Surrogate-model predictions

* Cr(110)/HfC(110) (rock salt structure) interface: estimated r2SCAN+rVV10 (remark: this method has passed no lab check, and failed one on pairs that react) work of separation 4.77 J/m²
* hexagonal Co(0001)/half-Heusler TmNiSb(100): estimated r2SCAN+rVV10 (remark: this method failed a lab check: work of separation) work of separation 2.6 J/m²
* P63/mcm Y5Si3(0001) on Pnma Ni2Si(101): estimated r2SCAN+rVV10 work of separation 2.92 J/m²
* R3m RbIO3(11-20) on Pm-3m RbHgF3(100): estimated r2SCAN+rVV10 work of separation 0.59 J/m²
* Fm-3m Ni(111) on I4/mcm Zr2Ni(101): estimated r2SCAN+rVV10 work of separation 4.25 J/m²
* Ga(010) on PtCoO2(01−12) (delafossite structure): estimated r2SCAN+rVV10 (remark: this method has passed no lab check, and failed one on pairs that react) work of separation 2.26 J/m²
* cubic Fe(110)/orthorhombic Ta3N5(001): estimated r2SCAN+rVV10 (remark: this method failed a lab check: work of separation) work of separation 2.72 J/m²
* R-3m Ba2NF(10-14) on Fm-3m Mg2Si(111): estimated r2SCAN+rVV10 work of separation 1.02 J/m²
* hexagonal Pd2Si(0001)/tetragonal CuMnAs(100): estimated r2SCAN+rVV10 work of separation 2.64 J/m²
* Ti(0001)/MoB(110) (α-MoB structure) interface: estimated r2SCAN+rVV10 (remark: this method has passed no lab check, and failed one on pairs that react) work of separation 4.92 J/m²
* cubic CoGa(111)/rock-salt LaBi(100): estimated r2SCAN+rVV10 work of separation 2.18 J/m²
* orthorhombic Mo2C(010)/monoclinic Nb6C5(11-1): estimated r2SCAN+rVV10 work of separation 4.66 J/m²
* P213 PdGa(110) on I4/mmm WSi2(001): estimated r2SCAN+rVV10 work of separation 3.05 J/m²
* hexagonal Cd(10-10)/hexagonal Pt2B(10-10): estimated r2SCAN+rVV10 work of separation 2.36 J/m²
* rhombohedral KLaTe2(10-14)/cubic AgSbF6(100): estimated r2SCAN+rVV10 work of separation 0.93 J/m²
* hexagonal SrP(10-10)/cubic AgBr(110): estimated r2SCAN+rVV10 work of separation 1.28 J/m²
* trigonal BaMg2As2(0001)/cubic LaAlO3(110): estimated r2SCAN+rVV10 work of separation 1.07 J/m²
* P42/nmc HfO2(101) on R3m Sb2TeSe2(0001): estimated r2SCAN+rVV10 work of separation 0.33 J/m²
* orthorhombic SrNbO3(100)/fluorite CaF2(110): estimated r2SCAN+rVV10 (remark: this method failed a lab check: work of separation) work of separation 1.15 J/m²
* Pt(111)/Pd2Si(10−11) (Fe2P structure) interface: estimated r2SCAN+rVV10 (remark: this method has passed no lab check, and failed one on pairs that react) work of separation 3.36 J/m²
* B2 VTc(100)/tetragonal TaTe4(100): estimated r2SCAN+rVV10 work of separation 2.94 J/m²
* fluorite-type PtIn2(110)/tetragonal Cr5B3(112): estimated r2SCAN+rVV10 work of separation 3.03 J/m²
* I4/mcm CoSn2(101) on P-3m1 SnS2(0001): estimated r2SCAN+rVV10 (remark: this method failed a lab check: work of separation) work of separation 0.48 J/m²
* hexagonal SrPd5(0001)/tetragonal Bi2OS2(001): estimated r2SCAN+rVV10 (remark: this method failed a lab check: work of separation) work of separation 1.53 J/m²
* hexagonal Pt2Si3(0001)/cubic LaTe(100): estimated r2SCAN+rVV10 work of separation 2.02 J/m²
* cubic Ti2C(100)/tetragonal TiAlN2(001) [rock salt (100)]: estimated r2SCAN+rVV10 work of separation 4.94 J/m²
* Fd-3m LaRh2(111) on P63/mmc MoS2(0001): estimated r2SCAN+rVV10 (remark: this method failed a lab check: work of separation) work of separation 1.51 J/m²
* tetragonal CoPt(101)/α-Mg3Sb2(10-11): estimated r2SCAN+rVV10 (remark: this method failed a lab check: work of separation) work of separation 1.84 J/m²
* tetragonal NbAs(001)/orthorhombic RuP2(010): estimated r2SCAN+rVV10 (remark: this method failed a lab check: work of separation) work of separation 3.88 J/m²
* Pd(001)/B-terminated NbB2(0001) (aluminium diboride structure) interface: estimated r2SCAN+rVV10 (remark: this method has passed no lab check, and failed one on pairs that react) work of separation 4.26 J/m²
* hexagonal Nb2AlC(10-10)/hexagonal NbAu2(10-10): estimated r2SCAN+rVV10 work of separation 3.44 J/m²
* Fdd2 Ag2O3(010) on R-3 MgTiO3(01-12): estimated r2SCAN+rVV10 work of separation 1.9 J/m²